| Compound | Symmetry | System | Method | Remark | Result |
|---|---|---|---|---|---|
| CuMg$_2$TeO$_6$ | P1, triclinic | - | ML-HSE06 hybrid DFT | - | high-frequency dielectric constant 3.6 |
| amorphous S73Al27 oxynitride with 34% N | - | - | ML-r2SCAN meta-GGA | a learned potential made the glass | estimated band gap including tail states 3.1 eV |
| PrFrGeO$_5$ | P-1, triclinic | - | ML-HSE06 hybrid DFT | - | high-frequency dielectric constant 3.0 |
| Al5In4Ga6As15 | P3112 | neutral Al vacancy, Al-rich | ML-r2SCAN+rVV10 | - | formation energy E$_f$ 3.7 eV |
| PtBr$_2$ bilayer | - | - | ML-r2SCAN+rVV10 | this method failed a lab check | work of separation 0.27 J m-2 |
| PbSbSe2Br | R-3m | - | ML-r2SCAN+rVV10 | - | formation energy per atom -0.6 eV atom⁻¹ |
| Ba$_4$In$_4$SiPb$_2$O$_{14}$ | C2/m, monoclinic | N on the O site | ML-HSE06 hybrid DFT | further charges may be stable | ε(1-/0) − E$_v$ 1.0 eV |
| La$_3$Cd gate electrode on a-HfO$_2$ | - | - | ML-r2SCAN meta-GGA | a learned potential made the glass | work of adhesion W$_{ad}$ for rigid separation 3.0 J m-2 |
| Ca2Ag6Al3 | R-3c | - | ML-r2SCAN meta-GGA | - | unscreened plasma frequency 3.4 eV |
| ZrSi$_2$S$_6$ | P2/m, monoclinic | - | ML-HSE06 hybrid DFT | - | high-frequency dielectric constant 5.5 |
| TaGe4H4N3 | Cmcm | - | ML-r2SCAN meta-GGA | - | shear modulus μ 19 GPa |
| a-Si$_{26.6}$Mg$_{7.9}$Ti$_{1.4}$O$_{64}$ | - | - | an ML model of a learned potential | - | mass density ρ$_m$ 2.3 g/cm³ |